Calculated results with some random noise added

approximate HSE06 run on 3C-SiC, single N atom replacing C and the Si vacancy on neighbouring sites finished: 0/-1 thermodynamic level below the CBM = 0.94 eV